Ba12Ca6Zn3Ni2Rh (space group Amm2)
functional: ML-DFT (r2SCAN)
average volume per atom: 43 Å³ per atom

CsBaAu3 (space group Pmma)
functional: ML-DFT (r2SCAN)
average volume per atom: 33 Å³ per atom

InRhMn (space group I4mm)
functional: ML-DFT (r2SCAN)
average volume per atom: 16 Å³ per atom

AgSO4·H2O (space group P-1)
functional: ML-hybrid DFT (HSE06)
average volume per atom: 11 Å³ per atom

Zn3K2Ge3P4Se4 (space group P-4)
functional: ML-hybrid DFT (HSE06)
average volume per atom: 24 Å³ per atom

Co2Sm2Si2B (space group C2/m)
functional: ML-DFT (r2SCAN)
average volume per atom: 16 Å³ per atom

ZrSc4Zn3Cu8F28 (space group P1)
functional: ML-DFT (r2SCAN)
average volume per atom: 13 Å³ per atom

Th4SiPoSb2Te3 (space group P2_1/m)
functional: ML-rev-vdW-DF2
average volume per atom: 31 Å³ per atom

Ni2Mg4GeO8 (space group P2_12_12_1)
functional: ML-r2SCAN+U+rVV10
average volume per atom: 9.5 Å³ per atom

In2IrLa8 (space group P2/m)
functional: ML-DFT (r2SCAN)
average volume per atom: 32 Å³ per atom

Fe4MgLa2Ge4O19 (space group P3_121)
functional: ML-r2SCAN+U
average volume per atom: 12 Å³ per atom

Sc4BiTe13S32 (space group Pm)
functional: ML-r2SCAN+rVV10
average volume per atom: 24 Å³ per atom